Output of a DFT surrogate for known or invented materials.

Compound, Method, Remark, Static dielectric constant
glassy La₀.₇₃Ti₀.₂₇O₁.₆₃₅, ML-r2SCAN meta-GGA, a learned potential made the glass, 25
amorphous Se68Zn17Si9W6 oxide, ML-r2SCAN meta-GGA, a learned potential made the glass, 9